Estimates, from a fitted model

Table. ML-estimated highest phonon frequency [cm⁻¹].
Br6HfK2 is 231
Gd4Zr3O12 is 755
Cl2O5 is 1194
CsCu2O4 is 747
Ge5Fe3O (P6_3/mcm, hexagonal) is 424
Br9HITm3 is 670
Ba2MgSO6 is 962
K0.3Cs0.7I is 85.5
FePd5 is 223
CrHgO4 is 932
Cs4ZnO4 (P-1, triclinic) is 677
K0.45Cs0.55C2Au is 2055
Rb0.7Cs0.3O1.87 is 1136
SnHI (P4/nmm, tetragonal) is 1404
Sb1.75Te3In0.25 is 162
Zr3.88Ti0.12N is 514
Dy2Li0.58Ba0.42O4 (I4/mmm) is 685
Cs2PdBr4 is 240